ML-DFT-r2SCAN predicts that cobalt-iron-niobium-boron metallic glass (50 at.% Co, 23 at.% Fe, 21 at.% Nb and 6 at.% B) (remark: a learned potential made the glass) has a formation energy of 0.1 eV/atom.